Estimated by a model fitted to DFT

estimated r2SCAN+rVV10 predicts that Fd-3m MgAl2O4 (100) covered by P42/nmc ZrO2 (001) has a work of separation of 3.1 J/m². estimated r2SCAN+rVV10 gives Im-3m Fe(110) on Pm-3n Nb3Pt(100) a work of separation of 4.5 J/m². estimated r2SCAN+rVV10 predicts that Pnma PdGe (101) covered by P63/mcm Zr5Al3C (0001) has a work of separation of 3.2 J/m². estimated r2SCAN+rVV10 predicts that P6/mmm YB2 (10-10) covered by Pm-3m YbPd (110) has a work of separation of 3.7 J/m². estimated r2SCAN+rVV10 predicts that R-3m SrCN2 (01-12) covered by Fm-3m Rb2S (111) has a work of separation of 0.3 J/m². estimated r2SCAN+rVV10 predicts that Pmmn Cu3Ge(100) on Pm-3m Ti3AlC(111) has a work of separation of 3.4 J/m². estimated r2SCAN+rVV10 gives P-3m1 Er2O2Se (0001) covered by Im-3m K (100) (remark: this method failed a lab check: work of separation) a work of separation of 0.6 J/m². estimated r2SCAN+rVV10 gives W (110)/MgF2 (110) (remark: this method failed a lab check: a work of adhesion's change between two substrates) a work of separation of 0.8 J/m². estimated r2SCAN+rVV10 predicts that Pnma GeSe (001) covered by P21/c Ba2TiO4 (10-1) has a work of separation of 0.7 J/m². estimated r2SCAN+rVV10 predicts that Fm-3m Ca (110) covered by Pnma Ru2Si (100) has a work of separation of 3 J/m². estimated r2SCAN+rVV10 predicts that P-3m1 SrMg2Sb2 (10-11) covered by Pnma Mg2SiO4 (100) has a work of separation of 0.9 J/m². estimated r2SCAN+rVV10 gives R-3m La2GeI2 (0001) covered by Fm-3m TaC (100) (remark: this method failed a lab check: work of separation) a work of separation of 0.4 J/m². estimated r2SCAN+rVV10 gives Ag(111) on N-ended Ti3AlN(001) (antiperovskite structure) (remark: this method has passed no lab check, and failed one on pairs that react) a work of separation of 2 J/m². estimated r2SCAN+rVV10 gives Fm-3m LaSe (100) covered by P6/mmm AlB2 (0001) a work of separation of 2.3 J/m². estimated r2SCAN+rVV10 gives P63mc BeO (0001)A covered by P63/mmc Zr (10-10) (remark: this method failed a lab check: work of separation) a work of separation of 2.4 J/m². estimated r2SCAN+rVV10 gives Fm-3m Co2FeSi(110) on R-3m CuInO2(11-20) (remark: this method failed a lab check: work of separation) a work of separation of 2.1 J/m².